# Machine-learning estimates for known or invented materials

When InP0.8125Sb0.1875/In0.0625Al0.25Ga0.6875Sb on GaSb(001) is calculated with ML-HSE06 + SOC (remark: this method failed a lab check), the CBO (In0.0625Al0.25Ga0.6875Sb − InP0.8125Sb0.1875) is 0.7 eV.
When the GaAsSb (Sb content 25%)–InP heterointerface, pseudomorphic on GaAs(110) is calculated with ML-HSE06 + SOC (remark: this method failed a lab check), the CBO (InP − GaAs0.75Sb0.25) is -0.2 eV.
We ran ML-HSE06 + SOC on the AlGaN (Al content 93.75%)–In0.0625Al0.625Ga0.3125N heterointerface, pseudomorphic on AlN(10−10) (remark: this method failed a lab check) and found that its CBO (In0.0625Al0.625Ga0.3125N − Al0.9375Ga0.0625N) is -0.7 eV.
When the ZnSeTe (Te content 18.75%)–InAsP (P content 25%) heterointerface, pseudomorphic on GaAs(001) is calculated with ML-HSE06 + SOC (remark: this method failed a lab check), the CBO (InAs0.75P0.25 − ZnSe0.8125Te0.1875) is -0.7 eV.